GaLiIrMg (Pmmm)
functional: ML-r²SCAN
remark: probably metallic, and in good metals electrons carry most of the heat
minimum lattice thermal conductivity: 0.88 W/(m K)

MgGa4Zn2Al (R-3m)
functional: ML-r²SCAN
remark: probably metallic, and in good metals electrons carry most of the heat
minimum lattice thermal conductivity: 0.646 W/(m K)

ordered Ti0.5Zr0.5NbSi (I4mm)
functional: ML-r²SCAN
remark: probably metallic, and in good metals electrons carry most of the heat
minimum lattice thermal conductivity: 1.08 W/(m K)

Ga4InTl3La4 (P-3m1)
functional: ML-r²SCAN
remark: probably metallic, and in good metals electrons carry most of the heat
minimum lattice thermal conductivity: 0.463 W/(m K)

Rh8Fe2Ga9La6 (C2/m)
functional: ML-r²SCAN
remark: probably metallic, and in good metals electrons carry most of the heat
minimum lattice thermal conductivity: 0.646 W/(m K)

Pt2MgSc3 (Pmc21)
functional: ML-r²SCAN
remark: probably metallic, and in good metals electrons carry most of the heat
minimum lattice thermal conductivity: 0.570 W/(m K)

Ga2MgSiO6 (Cmcm)
functional: ML-r²SCAN
minimum lattice thermal conductivity: 1.70 W/(m K)

AuNi8P5 (I-4)
functional: ML-r²SCAN
remark: probably metallic, and in good metals electrons carry most of the heat
minimum lattice thermal conductivity: 1.14 W/(m K)

Rh2InBa2 (I-4c2)
functional: ML-r²SCAN
remark: probably metallic, and in good metals electrons carry most of the heat
minimum lattice thermal conductivity: 0.380 W/(m K)

Ag5Pt (P-62m)
functional: ML-r²SCAN
remark: probably metallic, and in good metals electrons carry most of the heat
minimum lattice thermal conductivity: 0.606 W/(m K)

Nb31WGe15B (Cm)
functional: ML-r²SCAN
remark: probably metallic, and in good metals electrons carry most of the heat
minimum lattice thermal conductivity: 1.11 W/(m K)

Co2PdAs (Cmcm)
functional: ML-r²SCAN
remark: probably metallic, and in good metals electrons carry most of the heat
minimum lattice thermal conductivity: 0.98 W/(m K)

Ti8Nb9Ag2P4Pd (P4/nmm)
functional: ML-r²SCAN
remark: probably metallic, and in good metals electrons carry most of the heat
minimum lattice thermal conductivity: 1.02 W/(m K)

Po2Te (C2/m)
functional: ML-r²SCAN
remark: probably metallic, and in good metals electrons carry most of the heat
minimum lattice thermal conductivity: 0.247 W/(m K)

IrScSr4Sb2O12 (R-3)
functional: ML-r²SCAN
minimum lattice thermal conductivity: 1.30 W/(m K)

Sr5Ru2O9Cl2 (P63/mmc)
functional: ML-r²SCAN
minimum lattice thermal conductivity: 0.809 W/(m K)